Ru(0001) in contact with AlF3(11−20) / ML-r²SCAN+rVV10 (remark: this method failed a lab check) / work of separation W_sep 0.4 J/m²
Ba(110) on HfN(110) (rock salt structure) / ML-r²SCAN+rVV10 (remark: this method failed a lab check) / work of separation W_sep 2.2 J/m²
Rh(001) in contact with La2O3(0001) / ML-r²SCAN+rVV10 (remark: this method failed a lab check) / work of separation W_sep 1.6 J/m²
Ba(110) in contact with TaN-terminated ε-TaN-type TaN(0001) / ML-r²SCAN+rVV10 (remark: this method failed a lab check) / work of separation W_sep 2.4 J/m²
CuZn(110) in contact with TaN-terminated Ta2N(10−11) / ML-r²SCAN+rVV10 (remark: this method failed a lab check) / work of separation W_sep 2.4 J/m²
CuZn(110) in contact with Ta2Si(101) / ML-r²SCAN+rVV10 (remark: this method failed a lab check) / work of separation W_sep 3.5 J/m²
Zn(0001) in contact with YF3(001) / ML-r²SCAN+rVV10 (remark: this method failed a lab check) / work of separation W_sep 0.4 J/m²
NiAl(110) on Nb2C(0001) (anti-CdI2 structure) / ML-r²SCAN+rVV10 (remark: this method failed a lab check) / work of separation W_sep 4.3 J/m²